ML estimates (not first-principles results)

With ML-r2SCAN, we obtain for hexagonal ZrGa2 (P6_222, no. 180) a room-temperature resistivity of 28.3 μΩ-cm.

Calculations on tetragonal CaTbMg3Be2BRu2 (P4/mmm, no. 123) with ML-r2SCAN yield a room-temperature resistivity of 18.9 μΩ-cm.

Calculations on hexagonal CaHf2ZrN4 (P-6m2, no. 187) with ML-PBEsol yield a room-temperature resistivity of 24.3 μΩ-cm.

With ML-PBEsol, we obtain for cubic NiGe53 (F-43m, no. 216) a room-temperature resistivity of 41.5 μΩ-cm.

Calculations on hexagonal Y3Rh2F3 (P-62m, no. 189) with ML-r2SCAN yield a room-temperature resistivity of 65 μΩ-cm.

With ML-r2SCAN, we obtain for cubic La3YGa20Te4 (P-43m, no. 215) a room-temperature resistivity of 62 μΩ-cm.

With ML-r2SCAN, we obtain for tetragonal Y2AlV3C3 (P4/mmm, no. 123) a room-temperature resistivity of 61 μΩ-cm.

With ML-r2SCAN, we obtain for Y2CuGe (Pnna) a room-temperature resistivity of 112 μΩ-cm.

Calculations on Hf2ZrMo (P4/mmm) with ML-PBEsol yield a room-temperature resistivity of 39.3 μΩ-cm.

Calculations on monoclinic Sm2GeSe (C2/c, no. 15) with ML-r2SCAN yield a room-temperature resistivity of 38.8 μΩ-cm.

With ML-r2SCAN, we obtain for orthorhombic CaIrSn2 (Cmcm, no. 63) a room-temperature resistivity of 21.4 μΩ-cm.

With ML-r2SCAN, we obtain for tetragonal ZrCo2Si2 (I4/mmm, no. 139) a room-temperature resistivity of 11.7 μΩ-cm.

Calculations on hexagonal Sc3Zr2N (P6_3/mmc, no. 194) with ML-r2SCAN yield a room-temperature resistivity of 104 μΩ-cm.

Calculations on GdHf6ScH8 (P6/mmm) with ML-r2SCAN yield a room-temperature resistivity of 37.1 μΩ-cm.

Calculations on trigonal La6Ag3Rh2Au3 (P-3m1, no. 164) with ML-PBEsol with spin–orbit coupling yield a room-temperature resistivity of 70 μΩ-cm.

With ML-r2SCAN, we obtain for trigonal ScAl8Zn2Ga12 (P3m1, no. 156) a room-temperature resistivity of 16.6 μΩ-cm.

Calculations on orthorhombic Pd12Cu3Ag (Pmmm, no. 47) with ML-PBEsol yield a room-temperature resistivity of 9.8 μΩ-cm.

With ML-r2SCAN, we obtain for tetragonal Au5ZnP (P4/mmm, no. 123) a room-temperature resistivity of 18.2 μΩ-cm.

With ML-r2SCAN, we obtain for tetragonal GaIn9 (I-4, no. 82) a room-temperature resistivity of 21.5 μΩ-cm.

Calculations on V10Ga2Fe4B7 (R-3m) with ML-r2SCAN yield a room-temperature resistivity of 64 μΩ-cm.

Calculations on ScNb2C3 (Immm) with ML-r2SCAN yield a room-temperature resistivity of 27.3 μΩ-cm.

Calculations on tetragonal LiNd2Si2 (P4/mbm, no. 127) with ML-r2SCAN yield a room-temperature resistivity of 76 μΩ-cm.

Calculations on cubic TaPt3 (Pm-3m, no. 221) with ML-PBEsol yield a room-temperature resistivity of 34.0 μΩ-cm.

Calculations on Al2V3Cr (Cmmm) with ML-PBEsol yield a room-temperature resistivity of 74 μΩ-cm.

With ML-r2SCAN, we obtain for hexagonal ThRhIn (P-62m, no. 189) a room-temperature resistivity of 52 μΩ-cm.

With ML-PBEsol, we obtain for tetragonal Cu5Al2Te7 (P4/mmm, no. 123) a room-temperature resistivity of 45.6 μΩ-cm.

With ML-r2SCAN, we obtain for Sm2Be12Cr3H16 (Cm) a room-temperature resistivity of 86 μΩ-cm.

With ML-PBEsol with spin–orbit coupling, we obtain for hexagonal Ti5AgSn5 (P6_3/mmc, no. 194) a room-temperature resistivity of 77 μΩ-cm.

With ML-r2SCAN, we obtain for trigonal LiRhBi2 (P-3m1, no. 164) a room-temperature resistivity of 28.7 μΩ-cm.

Calculations on trigonal Er3MoAl2 (P-3m1, no. 164) with ML-r2SCAN yield a room-temperature resistivity of 54 μΩ-cm.

With ML-PBEsol, we obtain for trigonal Fe2GeW4C2 (P-3, no. 147) a room-temperature resistivity of 94 μΩ-cm.

With ML-r2SCAN, we obtain for Ti2RuO6 (Cmmm) a room-temperature resistivity of 58 μΩ-cm.